Formula; Functional; Remark; Formation energy [eV atom⁻¹]
amorphous La57Hf20Bi12Ga11 oxide; ML-r²SCAN+rVV10; a learned potential made the glass; -3.28
amorphous Si-B-Ba-La-O (cation ratio Si:B:Ba:La = 58:23:10:9); ML-r²SCAN+rVV10; a learned potential made the glass; -3.01